Output of a DFT surrogate for real and hypothetical materials:

| Formula | Symmetry | System | Method | Result |
|---|---|---|---|---|
| Hg3Sn2Be21CaTe27 | P-3m1, no. 164 | - | ML-r²SCAN+rVV10 | G 27.3 GPa |
| Ga4In9Mg3Si3As15P4 | C222, no. 21 | temperature: 300 | ML-r2SCAN meta-GGA | isotopically pure average lattice thermal conductivity at 300 K (r2SCAN, BTE) 11.6 W/(m·K) |